Surrogate-model predictions

Compound & Theory & Remark & Result \\
\hline
P63/m Nb3Se4(11-20) on P213 RhSi(111) & estimated r²SCAN+rVV10 & - & ideal work of separation (W_sep) 1.4 J/m^2 \\
tetragonal FePt(101) on top of trigonal Mg3Sb2(10-11) & estimated r²SCAN+rVV10 & this method failed a lab check: work of separation & ideal work of separation (W_sep) 1.7 J/m^2 \\
rhombohedral InF3(10-14) on top of 4H SiC(11-20) & estimated r²SCAN+rVV10 & - & ideal work of separation (W_sep) 3.08 J/m^2 \\
tetragonal MnPd(101) on top of hexagonal PbI2(0001) [4H polytype] & estimated r²SCAN+rVV10 & this method failed a lab check: work of separation & ideal work of separation (W_sep) 0.66 J/m^2 \\
Pm-3m YbIn(111) on Cmcm ZrSi2(001) & estimated r²SCAN+rVV10 & - & ideal work of separation (W_sep) 1.97 J/m^2 \\
cubic PtSn2(110) on top of body-centered cubic Mo(100) & estimated r²SCAN+rVV10 & - & ideal work of separation (W_sep) 3.13 J/m^2 \\
Fm-3m TiC(100) on I-4 ZnGa2Se4(001) & estimated r²SCAN+rVV10 & this method failed a lab check: work of separation & ideal work of separation (W_sep) 0.92 J/m^2 \\
interface between Pt3Sn(111) and W5Si3(101) & estimated r²SCAN+rVV10 & this method has passed no lab check, and failed one on pairs that react & separation work 3.65 J/m^2 \\
orthorhombic CuSe2(001) on top of FeB-type TiB(101) & estimated r²SCAN+rVV10 & - & ideal work of separation (W_sep) 4.24 J/m^2 \\
tetragonal Si3Ge(110) [diamond structure (100)] on top of pyrochlore La2Sn2O7(100) & estimated r²SCAN+rVV10 & - & ideal work of separation (W_sep) 4.27 J/m^2 \\
NaCl-type PaN(111) on top of cubic LiCl(100) & estimated r²SCAN+rVV10 & this method failed a lab check: work of separation & ideal work of separation (W_sep) 0.52 J/m^2 \\
cubic BaNbO3(100) on top of tetragonal YB4(100) & estimated r²SCAN+rVV10 & - & ideal work of separation (W_sep) 2.59 J/m^2 \\
P4/mmm BaNb4O6(001) on P4/nmm Ta2Se(001) & estimated r²SCAN+rVV10 & - & ideal work of separation (W_sep) 0.73 J/m^2 \\
fcc Cu(100) on top of trigonal CaMg2As2(10-11) & estimated r²SCAN+rVV10 & this method failed a lab check: work of separation & ideal work of separation (W_sep) 1.34 J/m^2 \\
cubic CsCl(110) on top of cubic NaCl(100) & estimated r²SCAN+rVV10 & - & ideal work of separation (W_sep) 0.29 J/m^2 \\
I4/mcm Cr5B3(101) on F-43m GaAs(100) & estimated r²SCAN+rVV10 & this method failed a lab check: work of separation & ideal work of separation (W_sep) 3.36 J/m^2 \\
hexagonal LaSeF(10-10) on top of triclinic Nb2Se9(010) & estimated r²SCAN+rVV10 & - & ideal work of separation (W_sep) 0.47 J/m^2 \\
rhombohedral KLaO2(10-14) on top of cubic BeS(110) & estimated r²SCAN+rVV10 & - & ideal work of separation (W_sep) 0.77 J/m^2 \\
P63/mmc AuSn(0001) on P6/mmm YB2(10-10) & estimated r²SCAN+rVV10 & - & ideal work of separation (W_sep) 2.98 J/m^2 \\
Fm-3m Ac(111) on Pbam Ti9Se2(100) & estimated r²SCAN+rVV10 & - & ideal work of separation (W_sep) 2.35 J/m^2 \\
I41/amd Sn(110) on I4/mmm CaO2(001) & estimated r²SCAN+rVV10 & this method failed a lab check: work of separation & ideal work of separation (W_sep) 1.36 J/m^2 \\
hexagonal Nb5N6(10-12) on top of tetragonal Hf3Si2(110) & estimated r²SCAN+rVV10 & - & ideal work of separation (W_sep) 3.88 J/m^2 \\
M-NdNbO4(22-1) on top of triclinic Bi4O7(010) & estimated r²SCAN+rVV10 & - & ideal work of separation (W_sep) 0.77 J/m^2 \\
cubic TaIr3(111) on top of hexagonal Ti2InN(0001) & estimated r²SCAN+rVV10 & - & ideal work of separation (W_sep) 5.79 J/m^2 \\
B1 LaBi(100) on top of trigonal Ti2O(0001) & estimated r²SCAN+rVV10 & - & ideal work of separation (W_sep) 2.1 J/m^2 \\
face-centered cubic Rh(100) on top of cubic BaNbO3(100) & estimated r²SCAN+rVV10 & - & ideal work of separation (W_sep) 2.91 J/m^2 \\
Fm-3m Cu(100) on Fm-3m LaMg3(110) & estimated r²SCAN+rVV10 & - & ideal work of separation (W_sep) 2.56 J/m^2 \\
cubic Yb(100) on top of hexagonal Nd(0001) & estimated r²SCAN+rVV10 & - & ideal work of separation (W_sep) 1.49 J/m^2 \\
hexagonal Ti(0001) on top of monoclinic Pt5Se4(001) & estimated r²SCAN+rVV10 & - & ideal work of separation (W_sep) 3.49 J/m^2 \\
tetragonal Sn(110) on top of tetragonal AgInS2(110) & estimated r²SCAN+rVV10 & this method failed a lab check: work of separation & ideal work of separation (W_sep) 0.7 J/m^2 \\
cubic LaH2(110) on top of hexagonal PdTe(10-10) & estimated r²SCAN+rVV10 & - & ideal work of separation (W_sep) 2.15 J/m^2 \\
orthorhombic YGe(010) on top of rhombohedral NaLuS2(0001) & estimated r²SCAN+rVV10 & this method failed a lab check: work of separation & ideal work of separation (W_sep) 0.52 J/m^2 \\